Machine-learning estimates, not calculations

When a CoPt (001) (P4/mmm)/Sr2TiO4 (001) (I4/mmm) stack is calculated with estimated r2SCAN+rVV10 (remark: this method failed a lab check: work of separation), the work of separation is 0.7 J/m^2. We ran estimated r2SCAN+rVV10 on F-43m SiC(111)B on Pnnm FeAs2(001) and found that its work of separation is 2.8 J/m^2. When a RbHoS2 (10-14) (R-3m)/PbTe (111) (Fm-3m) stack is calculated with estimated r2SCAN+rVV10, the work of separation is 0.4 J/m^2. We ran estimated r2SCAN+rVV10 on Ga (010) in contact with α-MoB-structured WB (110) (remark: this method has passed no lab check, and failed one on pairs that react) and found that its work of separation is 2.4 J/m^2. When Na (110) in contact with TaN-terminated ε-Fe2N-structured Ta2N (11−21) is calculated with estimated r2SCAN+rVV10 (remark: this method has passed no lab check, and failed one on pairs that react), the work of separation is 1.2 J/m^2. We ran estimated r2SCAN+rVV10 on Pb (111) in contact with Li-terminated γ-LiAlO2-structured LiAlO2 (101) (remark: this method failed a lab check: a work of adhesion's change between two substrates) and found that its work of separation is 0.4 J/m^2. When an YB4 (100) (P4/mbm)/La2O3 (01-11) (P-3m1) stack is calculated with estimated r2SCAN+rVV10 (remark: this method failed a lab check: work of separation), the work of separation is 1.5 J/m^2. When a ScPtSb (100) (F-43m)/CuInO2 (01-12) (R-3m) stack is calculated with estimated r2SCAN+rVV10, the work of separation is 1.5 J/m^2. When a Pd (111) (Fm-3m)/YSi (001) (Cmcm) stack is calculated with estimated r2SCAN+rVV10, the work of separation is 3.7 J/m^2. We ran estimated r2SCAN+rVV10 on an YSe (100) (Fm-3m)/Hf3AlN (001) (Cmcm) stack and found that its work of separation is 1.5 J/m^2. When Fd-3m PrPt2(100) on Fd-3m MgIn2S4(100) is calculated with estimated r2SCAN+rVV10 (remark: this method failed a lab check: work of separation), the work of separation is 2.6 J/m^2. We ran estimated r2SCAN+rVV10 on a PtTe2 (0001) (P-3m1)/Th3N4 (0001) (R-3m) stack (remark: this method failed a lab check: work of separation) and found that its work of separation is 0.7 J/m^2.